Within ML-DFT-r2SCAN, Sc6Rh5Al7 (space group P63/mcm) is found to have an electron-phonon resistivity at 300 K of 94 uOhm cm. Mg6SbPtAu10 (space group C2/m) was studied in ML-DFT-r2SCAN, where its electron-phonon resistivity at 300 K equals 17.3 uOhm cm. Within ML-DFT-r2SCAN, Zr₃Ir₃SiP₂ (space group P6̄2m) is found to have an electron-phonon resistivity at 300 K of 95 uOhm cm. Within ML-PBEsol with spin–orbit coupling, K₂Mg₁₃Pt₆ (space group P6̄2m) is found to have an electron-phonon resistivity at 300 K of 19.4 uOhm cm. Within ML-DFT-r2SCAN, Ba3Ge6Pd3Pt2W2 (space group C2/m) is found to have an electron-phonon resistivity at 300 K of 86 uOhm cm. SiHg (space group P-1) was studied in ML-DFT-r2SCAN, where its electron-phonon resistivity at 300 K equals 29.4 uOhm cm. Within ML-DFT-PBEsol, V₄C₃ (space group R3̄m) is found to have an electron-phonon resistivity at 300 K of 28.4 uOhm cm. La₃Ti₃Cu₉Ni₄ (space group R3̄) was studied in ML-DFT-PBEsol, where its electron-phonon resistivity at 300 K equals 96 uOhm cm. Within ML-DFT-r2SCAN, ZrCu₃ (space group P6₃/mmc) is found to have an electron-phonon resistivity at 300 K of 32.4 uOhm cm. NbFeRh₆ (space group I4/mmm) was studied in ML-DFT-r2SCAN, where its electron-phonon resistivity at 300 K equals 19.2 uOhm cm. Lu₃GaTe₂ (space group Immm) was studied in ML-DFT-r2SCAN, where its electron-phonon resistivity at 300 K equals 30.1 uOhm cm. Within ML-DFT-r2SCAN, Cs₃Ir₂Ge₂ (space group I4/mmm) is found to have an electron-phonon resistivity at 300 K of 53 uOhm cm. BaCu2Si2 (space group Cmcm) was studied in ML-DFT-r2SCAN, where its electron-phonon resistivity at 300 K equals 24.2 uOhm cm. Within ML-PBEsol with spin–orbit coupling, KMn5Ge3 (space group P4/mmm) is found to have an electron-phonon resistivity at 300 K of 128 uOhm cm. In₄SbTe₃ (space group I4/mmm) was studied in ML-DFT-PBEsol, where its electron-phonon resistivity at 300 K equals 18.2 uOhm cm. YNbSi₂ (space group Cmcm) was studied in ML-DFT-PBEsol, where its electron-phonon resistivity at 300 K equals 31.5 uOhm cm. La₅Si₃ (space group P4/mbm) was studied in ML-DFT-PBEsol, where its electron-phonon resistivity at 300 K equals 213 uOhm cm. Within ML-DFT-r2SCAN, LaFeSn (space group P4/nmm) is found to have an electron-phonon resistivity at 300 K of 124 uOhm cm. Within ML-DFT-r2SCAN, La₂ZnGaC₂ (space group Cm) is found to have an electron-phonon resistivity at 300 K of 73 uOhm cm. Nb₂₀Ga₄Fe₉Au₃ (space group F222) was studied in ML-DFT-r2SCAN, where its electron-phonon resistivity at 300 K equals 150 uOhm cm. Within ML-DFT-PBEsol, MoBe2 (space group Fd-3m) is found to have an electron-phonon resistivity at 300 K of 18.5 uOhm cm. Within ML-PBEsol with spin–orbit coupling, Ti6Sb2S (space group P1) is found to have an electron-phonon resistivity at 300 K of 156 uOhm cm. Within ML-PBEsol with spin–orbit coupling, TiV₃C (space group Pnma) is found to have an electron-phonon resistivity at 300 K of 62 uOhm cm. YHf₂Ir₂ (space group I4/mmm) was studied in ML-DFT-r2SCAN, where its electron-phonon resistivity at 300 K equals 40.8 uOhm cm. Within ML-DFT-PBEsol, Fe₄Co₃Ir (space group P4/mmm) is found to have an electron-phonon resistivity at 300 K of 5.2 uOhm cm. ZrAs (space group P63/mmc) was studied in ML-PBEsol with spin–orbit coupling, where its electron-phonon resistivity at 300 K equals 36.3 uOhm cm. Zn2GaCo2N3 (space group Fm-3m) was studied in ML-DFT-r2SCAN, where its electron-phonon resistivity at 300 K equals 54 uOhm cm. Within ML-DFT-r2SCAN, ZrIrGa (space group P6̄2m) is found to have an electron-phonon resistivity at 300 K of 67 uOhm cm. FGaBi (space group P6̄2m) was studied in ML-DFT-r2SCAN, where its electron-phonon resistivity at 300 K equals 53 uOhm cm. NiMo₂ (space group Fd3̄m) was studied in ML-DFT-r2SCAN, where its electron-phonon resistivity at 300 K equals 27.3 uOhm cm. Sr3Ir4Cu4 (space group Cmme) was studied in ML-PBEsol with spin–orbit coupling, where its electron-phonon resistivity at 300 K equals 53 uOhm cm. Within ML-DFT-r2SCAN, BaNiSn₂ (space group Cmcm) is found to have an electron-phonon resistivity at 300 K of 32.9 uOhm cm.